Values estimated by a neural network for materials that may not exist

AgHgCdInS4 (I-4, no. 82); ML-r2SCAN+rVV10; conduction-band effective mass 0.111 m_0
Ba3Al8InIO20 (100) (Cmm2, no. 35), from the bulk band edges; ML-HSE06; VBM depth below vacuum 6.91 eV
rhodium trifluoride (Pnma, no. 62), vacancy-mediated F self-diffusion, ion charge: -1, path: the easiest; ML-r2SCAN on a learned potential's paths; barrier height for migration 1.02 eV
Al0.375Ga0.625N/In0.1875Al0.5Ga0.3125N on ZnO(0001); ML-HSE06 + spin-orbit coupling (remark: this method failed a lab check); ΔE_c (In0.1875Al0.5Ga0.3125N relative to Al0.375Ga0.625N) -0.34 eV
SrGa4Al3 (110) (P4/mmm, no. 123); ML-r2SCAN; WF 3.83 eV
YBr2Cl (C2/m, no. 12); ML-r2SCAN; G-modulus 4.9 GPa
NaCrCl4 (C2/c, no. 15); ML-r2SCAN+rVV10; formation energy per atom -1.70 eV/atom
amorphous As42Si8S50; ML-HSE06 (remark: a learned potential made the glass); predicted bandgap without tail states 2.57 eV
Ba3Bi6Te8Se4 (R-3m, no. 166), at 300 K; ML-r2SCAN+rVV10; isotopically pure κ_ph 1.09 W/m-K
Sr2PbTi4MnO12 (Imm2, no. 44); ML-r2SCAN; incompressibility 155 GPa
LiAsTeSi (P21, no. 4); ML-r2SCAN; predicted energy band gap 1.73 eV
Ac2(CN2)Se2 (C2/m, no. 12), vacancy on the Ac sublattice (VAc); ML-HSE06 (remark: further charges may be stable); (0/-) CTL above the VBM 0.86 eV
C8H19N2O2PS2 (P-1, no. 2); ML-r2SCAN+rVV10; conduction-band effective mass 4.9 m_0
a-Ti0.9Ga0.1O1.19N0.51–MoS2 monolayer interface; ML-r2SCAN with hybrid band edges (remark: a learned potential made the glass; this method failed a lab check); ΔE_c (Ti0.9Ga0.1O1.19N0.51 relative to MoS2) 0.36 eV
Tl5PS4Cl2 (Amm2); ML-r2SCAN+rVV10; effective mass of a hole (m*_h) 0.79 m_0
TaPt2TeSe (2L); ML-r2SCAN+rVV10 (remark: this method failed a lab check); energy per unit area required to separate the layers 0.390 J m-2
K3SbO4 (100) (P21/c, no. 14); ML-r2SCAN; surface energy 0.35 J m-2
Pd3B on SiGe(110); ML-r2SCAN; interface energy -0.31 J m-2
Al3Pa3Hf2O16 (Im-3m, no. 229); ML-HSE06; predicted energy band gap 4.40 eV
non-crystalline Ge0.45As0.2Te0.14Se0.21; ML-r2SCAN+rVV10 (remark: a learned potential made the glass); formation energy E_f 0.01 eV/atom
Ge2RuAuN (P4/mmm); ML-r2SCAN; formation energy per atom 0.13 eV/atom
strontium metaborate (Cccm, no. 66); ML-HSE06; electronic contribution to the dielectric constant 2.78
Zr2Ir2BiAs (Pm, no. 6), temperature: 300; ML-r2SCAN; isotopically pure average lattice thermal conductivity at 300 K (r2SCAN, BTE) 10.0 W/m-K
non-crystalline Ge0.36As0.29Se0.35; ML-r2SCAN (remark: a learned potential made the glass); static dielectric constant 16.7